These calculated values have been blurred a little, so none is exact

According to approximate HSE06, Ga occupying one Ge site immediately neighbouring C occupying one Ge site in diamond-cubic Ge has a binding energy associated with C_Ge(0) + Ga_Ge(-1) → C_Ge–Ga_Ge(-1) of -0.17 eV.
At the approximate HSE06 level, Al on Y's site next to Zr on Y's site in cubic Y2O3 (Ia-3) shows a binding energy (positive if they attract) (Al_Y(0) + Zr_Y(+1) → Al_Y–Zr_Y(+1)) of -0.15 eV.